# ML estimates for possibly hypothetical materials (not simulated directly)

With ML-r²SCAN, we obtain for Hf3Si2 deposited on ZnTe(110) an energy per unit interface area of 1.0 J m-2.

Calculations on ordered Hf0.5Zr0.5Zn3 (No. 123) with ML-r²SCAN yield a shear modulus G of 47 GPa.

With ML-r2SCAN+rVV10, we obtain for Bi and Mg on each other's sites in Sr2MgBi7Pt2 (P42/mcm) (charge: 0) a ΔE for site exchange of a nearby atom pair of 0.8 eV.

With ML-r2SCAN+rVV10 with HSE06 band edges, we obtain for Rh(001) on WO3(−101) (monoclinic tungsten trioxide structure) a barrier height Φ_Bn of 0.1 eV.